Machine-learning estimates, not calculations

wurtzite aluminum nitride, Fe_Al–Li_i complex / surrogate hybrid DFT (HSE06) / binding energy (positive if they attract) (Fe_Al(-1) + Li_i(+1) + e⁻ → Fe_Al–Li_i(-1)): 1.16 eV
hexagonal boron nitride, Al_B–Ge_B complex / ML-estimated hybrid DFT (HSE06) / binding energy (positive if they attract) (Al_B(0) + Ge_B(-1) → Al_B–Ge_B(-1)): 0.54 eV
rhombohedral LaAlO3 [R-3c], In on La's site next to a vacancy of Al / surrogate hybrid DFT (HSE06) / binding energy (positive if they attract) (Fermi level at the conduction band's bottom): 0.23 eV
sapphire (aluminum oxide), Ba_Al–Y_Al complex / ML-predicted hybrid DFT (HSE06) / binding energy (positive if they attract) (between neutral defects): 0.41 eV
diamond (carbon), F_C–C_i complex / surrogate hybrid DFT (HSE06) / binding energy (positive if they attract) (F_C(0) + C_i(0) → F_C–C_i(0)): 6.58 eV
4H-silicon carbide, Cl_C–F_C complex / ML-hybrid DFT (HSE06) / binding energy (positive if they attract) (Cl_C(+1) + F_C(+1) → Cl_C–F_C(+2)): 1.2 eV
monoclinic zirconium dioxide [P21/c, monoclinic], Sb_Zr–Si_Zr complex / ML-estimated hybrid DFT (HSE06) / binding energy (positive if they attract) (Fermi level at the host's own trapped hole's level): 0.2 eV
anatase titania [I41/amd, tetragonal], Sb_Ti–v_O complex / ML-hybrid DFT (HSE06) / binding energy (positive if they attract) (Sb_Ti(+1) + v_O(+2) → Sb_Ti–v_O(+3)): -0.14 eV
romarchite (stannous oxide), In_Sn–Na_Sn complex / ML-predicted hybrid DFT (HSE06) / binding energy (positive if they attract) (Fermi level at mid-gap): -0.25 eV
wurtzite gallium(III) nitride, C_Ga–Ga_i complex / surrogate hybrid DFT (HSE06) / binding energy (positive if they attract) (C_Ga(+1) + Ga_i(+1) → C_Ga–Ga_i(+2)): 3.26 eV
diamond-cubic germanium, B_Ge–K_i complex / surrogate hybrid DFT (HSE06) / binding energy (positive if they attract) (B_Ge(-1) + K_i(+1) → B_Ge–K_i(0)): 0.29 eV
zinc blende SiGe, Sb_Si–Na_i complex, compositionally ordered alloy / estimated hybrid DFT (HSE06) / binding energy (positive if they attract) (Sb_Si(+1) + Na_i(+1) → Sb_Si–Na_i(+2)): -0.28 eV